# Estimates from a network trained on simulations

When Ni$_{6}$Cu$_{5}$Zn (Cmmm, #65) is calculated with ML-r2SCAN, the intensity reflection coefficient at 633 nm is 63.4 %.

When the (11-2) surface of Ba3Ga10HfO20 (C2/m) (from the bulk band edges) is calculated with ML-HSE06, the electron affinity is 2.71 eV.

We ran ML-r2SCAN shifted to the HSE06 gap on BH$_{4}$PdCl$_{3}$ (P321, #150) and found that its RI at 589 nm is 2.09.

When Gd$_{2}$BeWO$_{6}$ (P2$_{1}$/c, #14) is calculated with ML-r2SCAN+U shifted to the HSE06 gap, the long-wavelength birefringence is 0.075.

When BaSrPt$_{3}$ (Cmcm, #63) is calculated with ML-r2SCAN, the estimated E$_{gap}$ with SO coupling is 0.00 eV.

We ran ML-r2SCAN on TiFeCo (Cmcm, #63) and found that its real part of the relative permittivity at 633 nm is 4.4.

When Sr$_{2}$Pd$_{12}$P$_{7}$ (P$\bar{3}$, #147) is calculated with ML-r2SCAN, the imaginary part of the dielectric constant due to interband transitions at 1.25 eV is 27.3.

When Cs2CaReBr5Cl5 (P21) is calculated with ML-r2SCAN+rVV10 and r2SCAN, the polaron binding energy E$_{p}$ (holes) is 96 meV.

When Si$_{3}$Te (P4/mmm, #123) is calculated with ML-r2SCAN+rVV10, the 400–700 nm absorption cross section per volume of a sphere in water in the small-particle limit is 7.84 μm²/μm³.

When ordered In$_{1.2}$Ga$_{1.8}$AsS$_{3}$ (P2$_{1}$, #4) is calculated with ML-r2SCAN, the r2SCAN band gap without spin-orbit coupling is 1.58 eV.

When Zr$_{3}$VBeB$_{7}$ (P3m1, #156) is calculated with ML-r2SCAN, the reflectance trough wavelength is 500 nm.

We ran ML-r2SCAN+rVV10 on In$_{3}$S (Imm2, #44) and found that its density of states at the Fermi energy is 0.292 per eV per atom.